amorphous SiO2/HfO2 with a mixed-oxide dipole layer (50% Bi, 50% Te) by ML-r2SCAN (remark: a learned potential made the glass; this method failed a lab check; the HfO2 is largely crystalline) => gate threshold voltage shift -0.719 V
amorphous SiO2/HfO2 with a mixed-oxide dipole layer (50% Al, 50% Mg) by ML-r2SCAN (remark: a learned potential made the glass; this method failed a lab check; the HfO2 is largely crystalline) => gate threshold voltage shift -0.129 V
amorphous SiO2/HfO2 with an oxide layer of 50% Ce and 50% Ge by ML-r2SCAN (remark: a learned potential made the glass; this method failed a lab check; the HfO2 is largely crystalline) => gate threshold voltage shift -0.401 V
amorphous SiO2/HfO2 with an oxide layer of 75% Ta and 25% Dy by ML-r2SCAN (remark: a learned potential made the glass; this method failed a lab check; the HfO2 is largely crystalline) => gate threshold voltage shift -0.148 V
amorphous SiO2/HfO2 with a mixed-oxide dipole layer (50% Rh, 50% W) by ML-r2SCAN (remark: a learned potential made the glass; this method failed a lab check; the HfO2 is largely crystalline) => gate threshold voltage shift -0.324 V
amorphous SiO2/HfO2 with an oxide layer of 50% In and 50% Sr by ML-r2SCAN (remark: a learned potential made the glass; this method failed a lab check; the HfO2 is largely crystalline) => gate threshold voltage shift -0.776 V
amorphous SiO2/HfO2 with a mixed-oxide dipole layer (75% Zr, 25% Gd) by ML-r2SCAN (remark: a learned potential made the glass; this method failed a lab check; the HfO2 is largely crystalline) => gate threshold voltage shift -0.167 V
amorphous SiO2/HfO2 with an oxide layer of 75% Pt and 25% Ba by ML-r2SCAN (remark: a learned potential made the glass; this method failed a lab check; the HfO2 is largely crystalline) => gate threshold voltage shift -0.772 V
amorphous SiO2/HfO2 with a mixed-oxide dipole layer (75% Sn, 25% Ge) by ML-r2SCAN (remark: a learned potential made the glass; this method failed a lab check; the HfO2 is largely crystalline) => gate threshold voltage shift -0.036 V
amorphous SiO2/HfO2 with an oxide layer of 75% Dy and 25% Gd by ML-r2SCAN (remark: a learned potential made the glass; this method failed a lab check; the HfO2 is largely crystalline) => gate threshold voltage shift -0.401 V
amorphous SiO2/HfO2 with a mixed-oxide dipole layer (50% Sc, 50% Mo) by ML-r2SCAN (remark: a learned potential made the glass; this method failed a lab check; the HfO2 is largely crystalline) => gate threshold voltage shift -0.165 V
amorphous SiO2/HfO2 with a mixed-oxide dipole layer (75% W, 25% Ac) by ML-r2SCAN (remark: a learned potential made the glass; this method failed a lab check; the HfO2 is largely crystalline) => gate threshold voltage shift -0.352 V